{"formula": "interface of PbTiO3 with CaHfxSn1−xO3 (x = 0.25) on CaZr0.25Hf0.75O3(001)", "xc": "an ML model of a dielectric-dependent hybrid + SOC", "remark": "this method failed a lab check", "electron barrier from the first layer into the second [eV]": 1.44}
{"formula": "amorphous Ga–Ge–Si–Se (10 at.% Ga, 5 at.% Ge, 30 at.% Si and 55 at.% Se)", "xc": "an ML model of a learned potential", "density [g/cm³]": 3.64}